Estimated by a model fitted to DFT

| Compound | Space group | Case | Theory | Migration barrier [eV] |
|---|---|---|---|---|
| rhombohedral YOF | R-3m | migration of the Fe_Y–V_Y pair, q = -3 | ML-predicted DFT (r2SCAN) | 2.75 |
| Al | - | migration of the N_Al–V_Al pair | ML-DFT (r2SCAN) | 1.53 |